# Estimates from a network trained on simulations for possibly hypothetical materials

With ML-r2SCAN meta-GGA, we obtain for Rb2Sr5La2PuF22 in I-4m2 an effective mass of holes in the c direction of 28.5 m₀.

Calculations on MgNiAs2O7 in P21/c with ML-r2SCAN+U yield an effective mass of holes in the c direction of 9.5 m₀.

Calculations on Sr3TaAs3O in Pnma with ML-r2SCAN meta-GGA yield an effective mass of holes in the c direction of 1.65 m₀.

Calculations on RbAcPdO3 in C2/m with ML-r2SCAN meta-GGA yield an effective mass of holes in the c direction of 14.9 m₀.

With ML-r2SCAN+U, we obtain for GeRuF6 in R-3 an effective mass of holes in the c direction of 13.7 m₀.

With ML-r2SCAN+rVV10, we obtain for Ge3W4S11 in P-3 an effective mass of holes in the c direction of 2.40 m₀.

Calculations on MnSc2TeO8 in Cmmm with ML-r2SCAN+U yield an effective mass of holes in the c direction of 2.58 m₀.

With ML-r2SCAN+rVV10, we obtain for LiTeNO6 in C2 an effective mass of holes in the c direction of 6.2 m₀.

Calculations on CsLuU2O8 in P-3m1 with ML-r2SCAN meta-GGA yield an effective mass of holes in the c direction of 3.8 m₀.

With ML-r2SCAN+U, we obtain for MnPbO4 in Cmmm an effective mass of holes in the c direction of 1.70 m₀.

With ML-r2SCAN meta-GGA, we obtain for zinc sulphate in Pnma an effective mass of holes in the c direction of 4.2 m₀.

Calculations on MgSc2O4 in Imma with ML-r2SCAN+U yield an effective mass of holes in the c direction of 2.80 m₀.